formula & method & remark & static dielectric constant \\
\hline
amorphous Si44B43Ba13 oxide & ML-r²SCAN & a learned potential made the glass & 5.42 \\